Machine-learning estimates, not calculations

Within surrogate HSE06, Ga on the Zn site paired with a Ni interstitial in zincite (ZnO) (remark: shallow levels aren't counted) is found to have a +3/+2 charge-state transition energy above the VBM of 0.35 eV.
Within estimated HSE06, C on the O site paired with substitutional Mo on the Zr sublattice in monoclinic ZrO2 in P21/c (remark: shallow levels aren't counted) is found to have a transition level above valence band (-2/-3) of 5.18 eV.
A complex of substitutional Si on the La sublattice and interstitial Ni in hexagonal La2O3 was studied in surrogate HSE06 (remark: shallow levels aren't counted), where its ε(+1/-1) above the valence band maximum equals 4.53 eV.
Within estimated HSE06, a nearest-neighbor pair of an extra, interstitial Be atom and I replacing a N atom in w-AlN (remark: shallow levels aren't counted) is found to have a ε(+2/+1) − E_V of 4.34 eV.
A complex of N replacing a C atom and an O_C substitution in cubic diamond (C) was studied in surrogate HSE06 (remark: shallow levels aren't counted), where its transition level above valence band (0/-1) equals 3.42 eV.
A nearest-neighbor pair of Sn substituting for Ga and an As_Ga substitution in ZB GaAs was studied in ML-HSE06 (remark: shallow levels aren't counted), where its +2/+1 ionization level above the VBM equals 0.49 eV.
Within ML-predicted HSE06, one Li atom in place of a host Si atom as a nearest neighbour of a single H interstitial in beta-Si3N4 in P63/m (remark: shallow levels aren't counted) is found to have a ε(-2/-4) − E_V of 5.58 eV.
Within surrogate HSE06 hybrid DFT, Zr incorporated on the Cu sublattice next to vanadium at an interstitial site in cuprite (Cu2O) (remark: shallow levels aren't counted) is found to have a charge-state transition level (+1/+2) referenced to the VBM of 0.66 eV.
Substitutional Nb on the Hf sublattice next to a Li atom at an interstitial site in monoclinic HfO2 was studied in ML-HSE06 (remark: shallow levels aren't counted), where its location of ε(+2/+1) above the valence band edge equals 3.48 eV.
The nearest-neighbour configuration of Br at a site normally held by O and the Y_In substitutional defect in bixbyite In2O3 was studied in ML-predicted HSE06 (remark: shallow levels aren't counted), where its ε(+3/+1) above the valence band maximum equals 0.41 eV.
A single Bi atom replacing Si and the Sb-on-Si substitution side by side in 4H-SiC in P63mc was studied in ML-predicted HSE06 (remark: shallow levels aren't counted), where its position of the +2/0 level above the VBM equals 2.01 eV.
A pair made of a scandium dopant on a tin site and a vanadium interstitial defect in tetragonal rutile tin dioxide was studied in ML-predicted hybrid DFT (HSE06) (remark: shallow levels aren't counted), where its (1+/0) donor level above the valence band equals 2.78 eV.
Within surrogate HSE06, a complex of K in place of one Ga atom and an extra, interstitial O atom in β-Ga2O3 in C2/m (remark: shallow levels aren't counted) is found to have a ε(-2/-4) referenced to the valence band edge of 3.83 eV.
S on the Si sublattice adjacent to the Cr_i defect in Si-I was studied in ML-HSE06 (remark: shallow levels aren't counted), where its ε(+1/0) − E_V equals 0.97 eV.
Within ML-predicted HSE06, Ca on B's site next to Ga on As's site in zinc-blende BAs (remark: shallow levels aren't counted) is found to have a thermodynamic +1/0 level above the valence band of 0.41 eV.
The first-neighbour pair formed by substitutional Sn on the Si site and the Zr_Si substitutional defect in hafnon, HfSiO4 was studied in ML-estimated HSE06 (remark: shallow levels aren't counted), where its (+2/+1) level measured from the valence band maximum equals 0 eV.